At the ML-r2SCAN level, Y4Ti12In15Ag2 (Im-3m, #229) shows a bulk modulus B of 86 GPa.
According to ML-r²SCAN+rVV10, BaLaMnSe3 (Cmcm, #63) has a bulk modulus B of 44 GPa.
At the ML-r2SCAN level, CrRh5Pt2 (Pmmm, #47) shows a bulk modulus B of 253 GPa.
According to ML-r2SCAN, ordered Ba0.5Ca0.5Sn4Si (Cmmm, #65) has a bulk modulus B of 44 GPa.
According to ML-r2SCAN, Dy2NiGe6 (Cmce, #64) has a bulk modulus B of 95 GPa.
At the ML-r2SCAN level, YLa4Mg (Fm-3m, #225) shows a bulk modulus B of 28 GPa.
At the ML-r2SCAN level, BaSmIr (I4mm, #107) shows a bulk modulus B of 30 GPa.
At the ML-r²SCAN+rVV10 level, La4AsTe2S (P2/m, #10) shows a bulk modulus B of 69 GPa.
According to ML-r2SCAN, La4Si3O12 (P-1, #2) has a bulk modulus B of 108 GPa.
At the ML-r²SCAN+rVV10 level, MoCuF4 (P2_1/c, #14) shows a bulk modulus B of 37 GPa.
At the ML-r2SCAN level, SrLaPtAu (P-3m1, #164) shows a bulk modulus B of 51 GPa.
According to ML-r2SCAN, Ca7As6 (Cmc2_1, #36) has a bulk modulus B of 47 GPa.
According to ML-r2SCAN, La2Ru12P7 (C2/c, #15) has a bulk modulus B of 224 GPa.
At the ML-r2SCAN level, TaNiSi8 (P-31c, #163) shows a bulk modulus B of 132 GPa.
According to ML-r²SCAN+rVV10, BaCaSi (I4/mmm, #139) has a bulk modulus B of 30 GPa.
At the ML-r2SCAN level, Sr2Ca18MgCu6Ir2 (Pmm2, #25) shows a bulk modulus B of 25 GPa.